Estimates, from a fitted model

For each compound: ML-estimated band-gap energy [eV]; ML-estimated Young modulus [GPa]
Rb4CrS2Cl15: 2.07 16
VMo0.2S0.8O5: 2.13 90
Eu0.6Yb1.4Ti2O7: 3.34 250
Cr4Cd3Ag3AsP6: 0.41 110
Ba3SmYS6: 2.69 74
Tl0.56Na0.24Fe1.6Se2 (I4/m): 0.62 35
GaAs0.87Sb0.13: 1.07 110
Na2Si2Zn3S8: 3.72 48
CdSc2S3.3Se0.7: 2.12 70
Ca0.4Y0.6F2.36: 10.38 110
NO4Y: 4.64 90
AgSn0.38Bi0.62Se2 (Fm-3m): 0.50 45
BaMg2BN3: 3.08 90
Ag8Cs2S7Zr: 1.69 36
LaSeCl: 2.59 76
Cs2TaBr6: 1.30 13